Machine-learning estimates for possibly hypothetical materials.

an ML model of the study of a defect (r2SCAN+rVV10, against HSE06's band edges) run on Zn3Se2S in Cc, interstitial C (remark: further charges may be stable) finished: defect's formation energy in mid-gap, under the growth that favours it = 5.06 eV
ML-r2SCAN+rVV10 with HSE06 band edges run on monolayer GaSe in contact with Y(0001) (remark: this method failed a lab check) finished: electron barrier = 1.60 eV
ML-r2SCAN run on Ac3Ag4Ge4 in P-4m2, (001) face finished: surface energy = 1.02 J/m2
an ML model of a dielectric-dependent hybrid + spin-orbit coupling run on junction between β-Al0.5In0.25Ga1.25O3 and β-Al1.5In0.25Ga0.25O3, pseudomorphic on β-Al0.5In0.25Ga1.25O3(010) (remark: this method failed a lab check) finished: hole barrier from the first layer into the second = 0.30 eV
ML-r2SCAN run on ScNb2N3 in C2/m finished: shear modulus = 172 GPa
ML-RPBE run on Nb3Zn in P6_3/mmc, (0001) face finished: adsorption energy of S by RPBE = -2.91 eV
ML-r2SCAN+rVV10 run on Na2LuBiTe4 in P2/m finished: shear modulus = 22.0 GPa
ML-HSE06 + spin-orbit coupling run on junction between ZnCdSe (Zn content 25%) and InAsP (P content 18.75%), pseudomorphic on InP(110) (remark: this method failed a lab check) finished: hole barrier from the first layer into the second = -0.85 eV
ML-HSE06 + spin-orbit coupling run on junction between AlGaAs (Al content 75%) and AlP, pseudomorphic on GaAs(110) (remark: this method failed a lab check) finished: electron barrier from the first layer into the second = -0.43 eV
ML-r2SCAN+rVV10 run on LiCaF5·H2O in Cm finished: shear modulus = 20.0 GPa
ML-r2SCAN+rVV10 with HSE06 band edges run on RbSmO2(0001) [R-3m]/C(111) [Fd-3m] heterojunction (remark: 4f levels left out) finished: valence offset (film less substrate) = 1.84 eV
ML-HSEsol run on HfGe in F-43m (remark: without LO-TO splitting) finished: highest zone-center phonon frequency = 197 cm-1
ML-r2SCAN run on Hf2NbC2 in C2/c, (11-1) face finished: work function = 3.38 eV
ML-r2SCAN+rVV10 with HSE06 band edges run on Pm-3n Mo3Ge(100) on I-42d CuBS2(101) (remark: this method failed a lab check) finished: electron barrier = 1.52 eV
ML-r2SCAN with HSE06 band edges run on Co2Si/AlGaN2(10-10) interface (remark: this method failed a lab check) finished: electron barrier = 1.88 eV
ML-r2SCAN run on Ba2CuO2F in R-3m (remark: without LO-TO splitting) finished: highest zone-center phonon frequency = 649 cm-1
ML-HSE06 + spin-orbit coupling run on junction between GaAsP (P content 62.5%) and AlGaP (Al content 25%), pseudomorphic on GaAs(001) (remark: this method failed a lab check) finished: hole barrier from the first layer into the second = 0.26 eV
ML-r2SCAN+rVV10 run on double-layer Fe3S4 (remark: this method failed a lab check) finished: work of separation = 0.381 J/m²
ML-r2SCAN run on PbFeO3 in R-3, (0001) face finished: work function = 4.46 eV
ML-r2SCAN+rVV10 with HSE06 band edges run on monolayer Sb2Te3 in contact with PdTe2 (remark: this method failed a lab check) finished: electron barrier = 0.10 eV
ML-r2SCAN run on Y5Mn2Te2 in Cmcm, Mn and Y on each other's sites, charge: 0 finished: energy to exchange two nearby atoms = 2.07 eV
ML-HSE06 run on H5C6N4 in P63/mcm, Zr on H's site (remark: further charges may be stable) finished: transition level above valence band (+1/0) = 2.38 eV
ML-HSE06 + spin-orbit coupling run on junction between GaPSb (Sb content 62.5%) and InAlAs (In content 37.5%), pseudomorphic on GaAs(110) (remark: this method failed a lab check) finished: hole barrier from the first layer into the second = 0.81 eV
ML-HSE06 run on C20H15BrCl2OS in P-1 finished: estimated band gap = 3.66 eV